MoSe<sub>2</sub>(0001) [P6<sub>3</sub>/mmc] deposited on BaS(100) [Fm-3m] by ML-r2SCAN+rVV10 with HSE06 band edges → barrier height for holes going from the film to the substrate 0.01 eV
P212121 GeF2(100) on Pna21 CdSiN2(010) by ML-r2SCAN+rVV10 with HSE06 band edges → barrier height for holes going from the film to the substrate -0.01 eV
Sb<sub>2</sub>Se<sub>3</sub>(100) [Pnma] deposited on GaN(110) [F-43m] by ML-r2SCAN+rVV10 with HSE06 band edges → barrier height for holes going from the film to the substrate 0.88 eV
BaO(100) [Fm-3m] deposited on HfZrO<sub>4</sub>(001) [P-1] [baddeleyite (001)] by ML-r2SCAN+rVV10 with HSE06 band edges → barrier height for holes going from the film to the substrate 1.10 eV
Rb<sub>2</sub>S<sub>3</sub>(010) [Cmc2<sub>1</sub>] deposited on AlGaN<sub>2</sub>(100) [Pmc2<sub>1</sub>] [wurtzite (11-20)] by ML-r2SCAN+rVV10 with HSE06 band edges → barrier height for holes going from the film to the substrate 0.78 eV
CdS(110) [F-43m] deposited on Si(110) [Fd-3m], fit 3 by ML-r2SCAN+rVV10 with HSE06 band edges → barrier height for holes going from the film to the substrate -1.56 eV
SrN<sub>6</sub>(113) [Fddd] deposited on ScNiBi(110) [F-43m] by ML-r2SCAN+rVV10 with HSE06 band edges → barrier height for holes going from the film to the substrate -3.61 eV
LaAlO<sub>3</sub>(01-12) [R-3c] deposited on CuGaS<sub>2</sub>(110) [I-42d], fit 2 by ML-r2SCAN+rVV10 with HSE06 band edges → barrier height for holes going from the film to the substrate -1.80 eV
YTaO<sub>4</sub>(001) [P2/c] deposited on Cu<sub>3</sub>NbS<sub>4</sub>(100) [P-43m], fit 2 by ML-r2SCAN+rVV10 with HSE06 band edges → barrier height for holes going from the film to the substrate -2.93 eV
ZnO(10-10) [P6<sub>3</sub>mc] deposited on SrTiO<sub>3</sub>(100) [Pm-3m] by ML-r2SCAN+rVV10 with HSE06 band edges → barrier height for holes going from the film to the substrate 0.13 eV
F-43m CdSe(100) on C2/c MgGeO3(110) by ML-r2SCAN+rVV10 with HSE06 band edges → barrier height for holes going from the film to the substrate 2.71 eV
Ca<sub>2</sub>Ta<sub>2</sub>O<sub>7</sub>(100) [Fd-3m] deposited on CdP<sub>2</sub>(100) [Pna2<sub>1</sub>] by ML-r2SCAN+rVV10 with HSE06 band edges → barrier height for holes going from the film to the substrate -1.13 eV
SiGe(110) [F-43m] deposited on RbBr(110) [Fm-3m] by ML-r2SCAN+rVV10 with HSE06 band edges → barrier height for holes going from the film to the substrate 3.32 eV
RbLuO<sub>2</sub>(10-14) [R-3m] deposited on Ag<sub>2</sub>ZnSiS<sub>4</sub>(010) [Pc] by ML-r2SCAN+rVV10 with HSE06 band edges → barrier height for holes going from the film to the substrate 0.13 eV
K<sub>3</sub>P(10-10) [P6<sub>3</sub>/mmc] deposited on Mg<sub>2</sub>Si(110) [Fm-3m] by ML-r2SCAN+rVV10 with HSE06 band edges → barrier height for holes going from the film to the substrate -0.24 eV
SnO(001) [P4/nmm] deposited on As<sub>2</sub>S<sub>3</sub>(010) [P2<sub>1</sub>/c], fit 2 by ML-r2SCAN+rVV10 with HSE06 band edges → barrier height for holes going from the film to the substrate 1.75 eV